Neural-network predictions for possibly hypothetical materials.

| formula | symmetry | theory | vibrational Helmholtz energy A_vib at 1000 K [meV atom⁻¹] |
|---|---|---|---|
| Cd4GeS3 | Pmn21, orthorhombic | ML-r2SCAN+rVV10 | -454 |
| LiNO3 | R-3c, rhombohedral | ML-DFT-r2SCAN | -139 |
| W2MnO8 | P-1, triclinic | ML-r2SCAN+U+rVV10 | -183 |
| ZrIr2 | P6222 | ML-DFT-r2SCAN | -420 |
| VAg2KS4 | Ama2, orthorhombic | ML-DFT-r2SCAN | -431 |
| TlCd2Cl5 | P21/c | ML-r2SCAN+rVV10 | -494 |
| ordered Na1.75K0.25F3 | R-3, rhombohedral | ML-r2SCAN+U | -338 |
| AlMg30CuTe32 | P4/mmm, tetragonal | ML-DFT-r2SCAN | -445 |
| Lu3S2 | R-3m, rhombohedral | ML-DFT-r2SCAN | -416 |
| IrGaS | P21/c | ML-DFT-r2SCAN | -334 |
| K2NiC4N4 | Pccn, orthorhombic | ML-DFT-r2SCAN | -245 |
| Sn2ZrO6 | P-31m, trigonal | ML-DFT-r2SCAN | -195 |
| Cs3GaS3 | P21/c | ML-r2SCAN+rVV10 | -503 |
| Ga2GeO5 | C2/c, monoclinic | ML-DFT-r2SCAN | -173 |
| Na3BS3 | P213, cubic | ML-DFT-r2SCAN | -346 |
| Ta4PC3S16 | C2/m, monoclinic | ML-r2SCAN+rVV10 | -269 |
| TcCs2O3F3 | Cmc21, orthorhombic | ML-r2SCAN+rVV10 | -351 |
| Y6TaO12 | R-3 | ML-DFT-r2SCAN | -244 |
| TaCa2SbO7 | Imma, orthorhombic | ML-DFT-r2SCAN | -220 |
| Ni2Ba3O5 | Immm, orthorhombic | ML-r2SCAN+U | -314 |
| SrOHI | Pnma, orthorhombic | ML-DFT-r2SCAN | -296 |
| HfSm3Rh2Se8 | R-3m, rhombohedral | ML-DFT-r2SCAN | -454 |
| garnet-type Na1.5Li1.5CrF6 | - | ML-r2SCAN+U | -249 |
| RhNi8Nb3Se23 | Fm-3m, cubic | ML-DFT-r2SCAN | -388 |